A fitted model's guesses for possibly hypothetical materials:

Crystal	Symmetry	Case	Theory	Remark	Result
Nb7VC8	Fm-3m	-	ML-DFT (r2SCAN)	-	mean linear thermal expansion at 300 K 6.5 ppm/K
Ca₃WO₆ (010) on MgSiN₂ (010)	-	-	ML-r2SCAN+rVV10	this method failed a lab check	work of separation 2.59 J/m²
Sn₂₈H₃₇N₃O₉	P1	-	ML-r2SCAN+rVV10	-	mean electron mass 1.13 electron masses
ScCoNiGa	F4̄3m	-	ML-DFT (r2SCAN)	-	plasma frequency 4.11 eV
Fm-3m ZrO2(110) on R-3m CaCN2(11-20)	-	-	ML-r2SCAN+rVV10 with HSE06 band edges	-	valence offset (film less substrate) -1.05 eV
PtTe (0001)/CaZrO₃ (010)	-	-	ML-r2SCAN+rVV10 with HSE06 band edges	this method failed a lab check	electron barrier 3.44 eV
K₂LiRhH₆	Fm3̄m	-	ML-DFT (r2SCAN)	-	electronic permittivity 3.32
RuO₂ (101) on HfO₂ (001) [Pbca]	-	-	ML-r2SCAN+rVV10	this method failed a lab check	work of separation 3.01 J/m²
CuAlSe2	I-42d	Mg on Cu's site	ML-DD-RSH-CAM	further charges may be stable	transition level above valence band (+1/0) 2.89 eV
K₇P₈O₂₄	Pbam	-	ML-DFT (r2SCAN)	-	estimated band gap 0.20 eV
SrScO₆B₄	Pmmm	-	ML-DFT (r2SCAN)	-	plasma frequency 2.54 eV
Ag₂ScGaSn₂Se₈	P222₁	(001) face	ML-DFT (r2SCAN)	-	ionization potential 5.92 eV
Au (110)/SrZnF₄ (101)	-	-	ML-r2SCAN+rVV10 with HSE06 band edges	this method failed a lab check	electron barrier 3.25 eV
In₅S₅I	P2₁/m	-	ML-DFT (r2SCAN)	-	hole mass 0.95 m_e
Th₁₁GaB₂₄	R3̄m	(224̄3) face	ML-DFT (r2SCAN)	-	work function 3.15 eV
Ti₂Sc₅W	Pmm2	(112) face	ML-DFT (r2SCAN)	-	surface energy 1.50 J/m²
amorphous SiO2/HfO2 with an oxide layer of 50% Eu and 50% Hf	-	-	ML-DFT (r2SCAN)	a learned potential made the glass; this method failed a lab check; the HfO2 is largely crystalline	threshold shift -0.294 V
Mn₂NbGa	C2/m	-	ML-DFT (r2SCAN)	-	plasma frequency 2.97 eV
ruthenium containing dissolved palladium at 600 kelvin	-	-	ML-DFT (r2SCAN)	-	free energy of segregation to grain boundaries -0.38 eV
melt-quenched amorphous Si₀.₇₂Al₀.₁₈B₀.₁O₁.₃₃N₀.₃₅	-	-	ML-r2SCAN+rVV10	a learned potential made the glass	formation energy -2.49 eV/atom
GdSc(BO₃)₂	R3̄	-	ML-DFT (r2SCAN)	-	electronic permittivity 3.45
Mg₃(AsO₄)₂	Cmce	-	ML-r2SCANh	-	electronic permittivity 2.88
Ca5Be4V6O24	Fddd	-	ML-hybrid DFT (HSE06)	-	estimated band gap 4.72 eV
Cd₂Ge₂AsP₃	C2	Ca interstitial (Caᵢ)	an ML model of the study of a defect (r2SCAN, against HSE06's band edges)	further charges may be stable	defect's formation energy in mid-gap, under the growth that favours it 2.74 eV
melt-quenched amorphous La₂O₃-doped SiO₂ (11.7 mol% La₂O₃)	-	-	ML-r2SCAN+rVV10	a learned potential made the glass	formation energy -3.15 eV/atom
Ra4ZrRu3O12	R-3m	at 300 K	ML-DFT (r2SCAN)	-	isotopically pure lattice thermal conductivity 3.02 W/(m K)
Co12H10Br4Cd2N4	P-1	-	ML-r2SCAN+rVV10	-	mean electron mass 5.6 electron masses
I in Co at 500 K	-	-	ML-DFT (r2SCAN)	-	free energy of segregation to grain boundaries -1.28 eV
FeTiB₂O₆	Immm	-	ML-r2SCAN+U	-	estimated band gap 1.51 eV
ScNbO4	P2/c	Zr on Sc's site, in the growth that favours it most	ML-r2SCAN with HSE06 band edges	further charges may be stable	formation energy with Fermi level in mid gap -1.39 eV
Ca₂PO₃	P3̄m1	-	ML-r2SCAN+U, with HSE06's ε∞	-	static permittivity 12.3
amorphous Al50Si45Y5 oxynitride with 17% N	-	-	ML-DFT (r2SCAN)	a learned potential made the glass	static dielectric constant 7.5